Predictions of a model fitted to DFT for materials that may not exist (not calculations)

| Formula | Symmetry | Method | Maximum thickness-shear electromechanical coupling coefficient k² [%] |
|---|---|---|---|
| Bi2MnTlO6 | P1 | ML-r²SCAN+U and HSE06 | 27.6 |
| AgBeGaSe₃ | Cm | ML-r²SCAN+rVV10 and r²SCAN | 0.8 |
| Tb₃TcO₇ | R3 | ML-r²SCAN and HSE06 | 3.1 |
| TiAs₂P₁₄W₇O₅₆ | Fdd2 | ML-r²SCAN+U and HSE06 | 1.1 |
| MgZnSe2 | Cm | ML-r²SCAN+rVV10 and r²SCAN | 1.4 |
| ordered Mg₀.₅Cd₀.₅Se | Cm | ML-r²SCAN+rVV10 and r²SCAN | 3.4 |
| MnFe2Co3Bi6O18 | P-4 | ML-r²SCAN+U and HSE06 | 9.2 |
| YAgSe₂ | Pmn2₁ | ML-r²SCAN+rVV10 and r²SCAN | 2.0 |
| NaY3SiS7 | P63 | ML-r2SCAN meta-GGA | 24.9 |
| K4CdV5O15Cl | P4 | ML-r2SCAN meta-GGA | 10.1 |
| Tl₃GaAl₂Se₆ | C2 | ML-r2SCAN meta-GGA | 8.1 |
| Ca8MgNi8F34 | Cmc21 | ML-r²SCAN+U and HSE06 | 0.2 |
| C₆H₁₅BrSm₃NaO₃ | P31c | ML-r²SCAN+rVV10 and r²SCAN | 1.3 |
| MgZn₂W₆O₂₁ | Cmc2₁ | ML-r2SCAN meta-GGA | 1.1 |
| BaSr₂SbAs | R3 | ML-r²SCAN+rVV10 and r²SCAN | 0.5 |
| rubidium calcium carbonate fluoride | Pmn2₁ | ML-r2SCAN meta-GGA | 0.8 |
| AgSc₅S₈ | F4̄3m | ML-r2SCAN meta-GGA | 0.2 |
| In₄Al₄O₁₁ | Pm | ML-r²SCAN and PBEsol | 3.3 |
| BaCa3Ge2 | Pmc21 | ML-r2SCAN meta-GGA | 1.4 |
| Mg₂Ga₃SiAg₃Te₄S₆ | R3 | ML-r2SCAN meta-GGA | 1.8 |
| Ba₂ScAlS₅ | Cmc2₁ | ML-r2SCAN meta-GGA | 0.8 |
| Na₂Zn₂Si₂O₇ | Ama2 | ML-r2SCAN meta-GGA | 7.5 |
| PtVS₄ | P1 | ML-r2SCAN meta-GGA | 3.4 |